Values estimated by a neural network (not first-principles results):

1. In0.5Ga0.5P/In0.125Al0.875As heterojunction (substrate: GaAs(001)): ML-HSE06+SOC (remark: this method failed a lab check) conduction-band edge of In0.125Al0.875As above that of In0.5Ga0.5P 0.00 eV
2. Li10Zn2Si2Ge5SbP6 (C2, #5): ML-HSE06 electronic dielectric constant 9.8
3. ML arsenene/CoSi2(110): ML-r2SCAN+rVV10 with HSE06 band edges (remark: this method failed a lab check) n-type SBH 0.74 eV
4. Rh2GaB (P-3m1), (0001) surface: ML-r²SCAN specific surface energy 1.50 J m-2
5. SrNiIn2 (Cmcm, #63), neutral vacancy on the In sublattice, In-rich: ML-r²SCAN formation energy 1.76 eV
6. YGe3 (I4/mmm, #139): ML-r²SCAN intrinsic resistivity at 300 K 46.4 micro-ohm cm
7. a-Si30As19Te32Se19 (at.%): ML-r2SCAN+rVV10 (remark: a learned potential made the glass) volumetric mass density 4.13 g cm⁻³
8. La2Ni2Bi (Cmmm): ML-r²SCAN modulus of elasticity in shear 21.8 GPa
9. B1 terbium monotelluride: ML-r²SCAN intrinsic resistivity at 300 K 42.5 micro-ohm cm
10. (001) Hf2FeP surface (P2_1/m, #11): ML-r2SCAN+rVV10 specific surface energy 2.24 J m-2
11. Na6Sn2Se7 (C2/c), (201) surface: ML-r²SCAN ionisation energy 4.93 eV
12. amorphous Hf52Y26Nb19Zr3 oxide: ML-r²SCAN (remark: a learned potential made the glass) εs 20.5
13. MgBeAl3B7 (P-6m2), (0001) surface: ML-r²SCAN work function 3.95 eV
14. Tb3In4Te9 (Cmc2_1, #36): ML-r²SCAN (remark: without LO-TO splitting) ω_max(Γ) 190 cm⁻¹
15. YLuGa2H12 (R3, #146): ML-r²SCAN modulus of elasticity in shear 14.3 GPa
16. C13H11BrN2O (P-1, #2): ML-r2SCAN+rVV10 hole effective mass 7.8 m₀
17. (110) PbMgO3 surface (Cmcm, #63), from the bulk band edges: ML-r2SCAN+U ionisation energy 6.93 eV
18. Rb9LaTl2F18 (C2/m, #12): ML-r2SCAN, without spin-orbit coupling electron effective mass m* 1.06 m₀
19. In(101)/SnO2(100) (rutile type): ML-r2SCAN+rVV10 with HSE06 band edges n-type SBH -0.67 eV
20. a-(HfO2)0.726(Sc2O3)0.115(Al2O3)0.115(La2O3)0.045: ML-r2SCAN+rVV10 (remark: a learned potential made the glass) Young's modulus of elasticity 140 GPa
21. a-(Bi2O3)0.648(Nb2O5)0.219(TiO2)0.095(Al2O3)0.038: ML-r²SCAN (remark: a learned potential made the glass) εs 28.1
22. SrPaF6 (Fm-3m, #225): ML-r2SCAN and HSE06 electronic dielectric constant 1.88
23. amorphous In60C27Zn13 oxide: ML-r²SCAN (remark: a learned potential made the glass) εs 13.5
24. CsZnPdF6 (Imma): ML-r²SCAN hole effective mass 1.98 m₀
25. BaSi7P10 (P1), La on Ba's site: ML-r2SCAN with HSE06 band edges (remark: further charges may be stable) transition level ε(0/+) measured from the VBM 1.30 eV
26. Mg6PtAl2 (P-62m): ML-r²SCAN Drude plasma frequency 5.53 eV
27. amorphous La62Ba38 oxide: ML-r2SCAN+rVV10 (remark: a learned potential made the glass) formation energy per atom -3.34 eV/atom
28. Sr3CaSn4O12 (C2, #5): ML-r²SCAN modulus of elasticity in shear 74 GPa
29. Rh2Ir3S8 (Pmm2, #25): ML-PBEsol predicted bandgap 0.00 eV
30. Ge11H20N2O2 (Pc): ML-r2SCAN+rVV10 hole effective mass 2.19 m₀
31. NbCoNiZn (F-43m, #216): ML-r²SCAN modulus of elasticity in shear 83 GPa
32. film of amorphous Be0.5Zr0.5O0.91N0.39 on GaSb: ML-r2SCAN with hybrid band edges (remark: a learned potential made the glass; this method failed a lab check) conduction-band edge of Be0.5Zr0.5O0.91N0.39 above that of GaSb 1.62 eV